formula & functional & remark & elastic modulus (E) [GPa] \\
\hline
amorphous Si26Ge14Se46S14 & ML-r2SCAN+rVV10 & a learned potential made the glass & 18.1 \\
NiScBP metallic glass (atomic ratio Ni:Sc:B:P = 46:34:11:9) & ML-r²SCAN & a learned potential made the glass; the modulus is about 15% above a fully relaxed glass's & 103 \\
a-Sr12.7Ti11.6W9.9O65.8 & ML-r2SCAN+rVV10 & a learned potential made the glass & 57 \\
a-GaHfSiSe (atomic ratio Ga:Hf:Si:Se = 38:4:41:17) & ML-r2SCAN+rVV10 & a learned potential made the glass & 83 \\
a-Ba26.9Ga10.6Sn6.6O55.9 & ML-r2SCAN+rVV10 & a learned potential made the glass & 51.5 \\
a-FeCoP (atomic ratio Fe:Co:P = 29:19:52) & ML-r²SCAN & a learned potential made the glass; the modulus is about 15% above a fully relaxed glass's & 157 \\
amorphous Si72Ti28 oxide & ML-r2SCAN+rVV10 & a learned potential made the glass & 63 \\
amorphous B55Mg45 oxynitride with 35% N & ML-r2SCAN+rVV10 & a learned potential made the glass & 97 \\
amorphous Co69B20Ni11 & ML-r²SCAN & a learned potential made the glass; the modulus is about 15% above a fully relaxed glass's & 172 \\
a-Ga18.2Sn16.7Zn2.2O62.9 & ML-r2SCAN+rVV10 & a learned potential made the glass & 128 \\
amorphous Hf66Mg26Al8 oxide & ML-r2SCAN+rVV10 & a learned potential made the glass & 147 \\
a-Hf19.7Lu11.5B5.9O57.9N5 & ML-r2SCAN+rVV10 & a learned potential made the glass & 128 \\
a-In24.6Si8.1Al5.8O61.6 & ML-r2SCAN+rVV10 & a learned potential made the glass & 101 \\
amorphous Zn59Sn33Hf8 oxide & ML-r2SCAN+rVV10 & a learned potential made the glass & 114 \\
a-Hf20.2La12.8Ti2.5O64.5 & ML-r2SCAN+rVV10 & a learned potential made the glass & 113 \\
a-GeSiTeSe (atomic ratio Ge:Si:Te:Se = 40:15:19:26) & ML-r2SCAN+rVV10 & a learned potential made the glass & 33.3 \\
a-GeSbSe (atomic ratio Ge:Sb:Se = 10:15:75) & ML-r2SCAN+rVV10 & a learned potential made the glass & 15.5 \\
a-GeSb (atomic ratio Ge:Sb = 69:31) & ML-r2SCAN+rVV10 & a learned potential made the glass & 56 \\
amorphous B58Mg34Si8 oxide & ML-r2SCAN+rVV10 & a learned potential made the glass & 67 \\
amorphous Fe63P17Co20 & ML-r²SCAN & a learned potential made the glass; the modulus is about 15% above a fully relaxed glass's & 151 \\
a-Si30.8B3.8O61.5N3.9 & ML-r2SCAN+rVV10 & a learned potential made the glass & 69 \\
a-Si26.8Ti5.4Al1.3O66.4 & ML-r2SCAN+rVV10 & a learned potential made the glass & 64 \\
amorphous Sc53Al47 oxide & ML-r2SCAN+rVV10 & a learned potential made the glass & 141 \\
a-Zr33.1Mg5O43.3N18.6 & ML-r2SCAN+rVV10 & a learned potential made the glass & 146 \\
a-PbGeSe (atomic ratio Pb:Ge:Se = 53:38:9) & ML-r2SCAN+rVV10 & a learned potential made the glass & 34.1 \\
amorphous As59Sb14Se27 & ML-r2SCAN+rVV10 & a learned potential made the glass & 23.0 \\
a-AlBaO$_x$ (Al:Ba = 66:34) & ML-r2SCAN+rVV10 & a learned potential made the glass & 72 \\
amorphous As3Se92S5 & ML-r2SCAN+rVV10 & a learned potential made the glass & 11.4 \\
amorphous Ti58Bi42 & ML-r²SCAN & a learned potential made the glass; the modulus is about 15% above a fully relaxed glass's & 56 \\
amorphous Ca72Cr28 at 1.772 g/cm³ & ML-r2SCAN+rVV10 & a learned potential made the glass & 22.3 \\
a-Sn14.1Y9.6W8.4O67.8 & ML-r2SCAN+rVV10 & a learned potential made the glass & 94 \\
a-Si:H (58 at.% Si and 42 at.% H, 2.253 g/cm3) & ML-r2SCAN+rVV10 & a learned potential made the glass & 93 \\